KZn(CO3)(OH) possesses an ML-estimated band gap of 4.4 eV.